* Rb<sub>2</sub>Sr<sub>4</sub>Zn<sub>3</sub>In<sub>3</sub> in Cm: ML-r²SCAN+rVV10 bulk modulus 20 GPa
* glassy ZrLaAlSiON (23.9 at.% Zr, 6.8 at.% La, 5.2 at.% Al, 4 at.% Si, 33.1 at.% O and 27.1 at.% N): ML-r²SCAN+rVV10 (remark: a learned potential made the glass) formation energy relative to the pure elements -2.6 eV atom⁻¹
* SrSi<sub>2</sub>PS<sub>6</sub> in P2<sub>1</sub>/c: ML-HSE06 estimated bandgap energy 3.3 eV
* actinium trichloride in P6<sub>3</sub>/m, Sr dopant on an Ac site: ML-r²SCAN+rVV10 with HSE06 band edges (remark: further charges may be stable) acceptor level (0/-1) above E<sub>v</sub> 1.4 eV
* Nb2Se on Ge(001): ML-r2SCAN interfacial energy 0.5 J/m2
* B<sub>13</sub>As<sub>3</sub> in P1, Mg dopant on a B site: ML-r²SCAN+rVV10 with HSE06 band edges (remark: further charges may be stable) acceptor level (0/-1) above E<sub>v</sub> 1.1 eV
* glassy Se-Te-Sb (17 at.% Te and 16 at.% Sb, balance Se): ML-r²SCAN+rVV10 (remark: a learned potential made the glass) formation energy relative to the pure elements 0.0 eV atom⁻¹
* WIr<sub>2</sub> in Pnma, (001)-oriented surface: ML-r2SCAN work function φ 5.0 eV
* AgMg3Pd(PO4)3 in Imma: ML-r²SCAN+rVV10 enthalpy of formation -2.4 eV atom⁻¹
* CaFeSbO<sub>5</sub> in Pbam: ML-r²SCAN+U, with HSE06's ε∞ low-frequency dielectric constant 13
* LaPt<sub>2</sub>ZnSn in I-4m2: ML-r2SCAN bulk modulus 117 GPa
* Fm-3m Li2Se(110) on Fd-3m Si(100): ML-r²SCAN+rVV10 with HSE06 band edges valence band offset of Li<sub>2</sub>Se with respect to Si -2.0 eV
* tetragonal MnPt(001)/orthorhombic MoO<sub>3</sub>(100) stack: ML-r²SCAN+rVV10 with HSE06 band edges (remark: this method failed a lab check) n-type Schottky barrier 0.2 eV
* NiMg<sub>3</sub>S<sub>6</sub> in P222<sub>1</sub>, Mg/Ni site exchange, charge: 0: ML-r2SCAN site-exchange energy for two neighboring atoms 0.3 eV
* Fd-3m ZnAl2S4(111) on Fd-3m Bi2Ir2O7(111): ML-r²SCAN+rVV10 (remark: this method failed a lab check) work of separation per unit area 1.9 J/m2
* Th2GaSi3 in Imm2, (031) surface: ML-r2SCAN surface energy γ 1.0 J/m2
* AlGaP (Al content 56.25%)/GaAsSb (Sb content 12.5%), coherently strained to (001)-oriented InAs: ML-HSE06 + SOC (remark: this method failed a lab check) conduction band offset of GaAs<sub>0.875</sub>Sb<sub>0.125</sub> with respect to Al<sub>0.5625</sub>Ga<sub>0.4375</sub>P -0.2 eV
* Hg<sub>2</sub>InSbTe<sub>2</sub> in P3m1: ML-r²SCAN+rVV10 enthalpy of formation -0.1 eV atom⁻¹
* La<sub>6</sub>Pd<sub>2</sub>C in P2<sub>1</sub>/c, (100)-oriented surface: ML-RPBE RPBE ΔE<sub>ads</sub>(*Cl) -3.0 eV
* Ba<sub>2</sub>(CN<sub>2</sub>)F<sub>2</sub> in P-3m1, (01-11)-oriented surface: ML-r2SCAN IP 4.4 eV
* LaFeN2 in P21/c: ML-r²SCAN+U and HSE06 low-frequency dielectric constant 30
* Li<sub>3</sub>ReH<sub>8</sub> in I-42m: ML-r2SCAN average electron effective mass 1.1 m_e
* film of crystalline Pt<sub>3</sub>Tc on ZrO<sub>2</sub>: ML-r2SCAN (remark: a learned potential made the glass) unrelaxed interfacial separation energy per unit area 1.9 J/m2
* HfPd<sub>15</sub>Pb<sub>4</sub> in P4/mmm: ML-r2SCAN room-temperature resistivity 42 μΩ·cm